Learned estimates of DFT results (not first-principles results).

We ran ML-r2SCAN+rVV10 on IrCu2O4 (I-42m, No. 121) and found that its elastic constant (C66) is 55.0 GPa.

When the (30-1) surface of GeN2Br2 (C2/m) is calculated with ML-DFT (r2SCAN), the predicted gap at face is 2.62 eV.

When PbSr4Cl10 (I4/mmm, No. 139) is calculated with ML-r2SCAN shifted to the HSE06 gap, the onset of direct absorption at 10 per μm is 5.81 eV.

We ran ML-r2SCAN+rVV10 on the Ti-terminated TiB2(0001) (aluminium diboride structure)–In(101) interface (remark: this method failed a lab check) and found that its work of adhesion (at most twice the metal's surface energy) is 1.04 J/m².

When Pt3BSn (C2/m, No. 12) is calculated with ML-DFT (r2SCAN), the states at Fermi level with spin-orbit coupling is 0.272 per eV per atom.

When GaFeAu (Cmcm, No. 63) is calculated with ML-r2SCAN+rVV10, the largest atomic moment is 2.85 μB.

We ran ML-DFT (r2SCAN) on Au2SnIn9Zr3 (I4/mmm, No. 139) and found that its width of hyperbolic range is 0.000 eV.

We ran ML-DFT (r2SCAN) on VOCl (I4/m, No. 87) and found that its density is 3.30 g/cm³.

When Sc2Mg2Ru4B (I4/mmm) is calculated with ML-DFT (r2SCAN), the sunlight absorbed by an opaque piece is 40.9 %.

We ran ML-r2SCAN+rVV10 on NaAgSe2O4F2 (P21/m) and found that its distance to the next conduction band is 0.05 eV.

We ran ML-DFT (r2SCAN) on AgRh5Mg2B2 (P4/mbm, No. 127) and found that its permittivity at 633 nm (ε1) is -2.8.

We ran ML-DFT (r2SCAN) on AlRh6Y2 (C2/m, No. 12) and found that its Poisson ratio is 0.340.

We ran ML-r2SCAN+rVV10 shifted to the HSE06 gap on K2PtO6H6 (P-3, No. 147) and found that its efficiency of an ideal solar cell 0.5 μm thick by direct absorption is 0.0 %.

When FeCr4Zr9 (P6_3/mmc, No. 194) is calculated with ML-DFT (r2SCAN), the least unscreened plasma energy over polarisations is 1.49 eV.

When MoLu2Ca3O9 (P-3m1, No. 164) is calculated with ML-DFT (r2SCAN), the hole mass (along c) is 2.27 m_e.

When CsAuNC3 (C2/c, No. 15) is calculated with ML-DFT (r2SCAN), the predicted band gap with spin-orbit coupling is 1.93 eV.